Machine-learning estimates, not calculations

The Cd_Zn-Y_Zn pair in zinc-blende ZnTe was studied in ML-HSE06, where its fixed-charge binding energy (q = +1) equals 0.07 eV.
Within ML-predicted HSE06, a single S atom replacing Ge next to the Na interstitial in germanium is found to have a binding energy (positive if they attract) (S_Ge(0) + Na_i(+1) + 2 e⁻ → S_Ge–Na_i(-1)) of 0.68 eV.